Approximate values from a learned model for known or invented materials.

barium imide [#62] was studied in ML-r2SCAN, where its total infrared intensity equals 1973 km/mol.

Within ML-r²SCAN and HSE06, Ta4Ba3Ra2O15 [#164] is found to have a total infrared intensity of 28700 km/mol.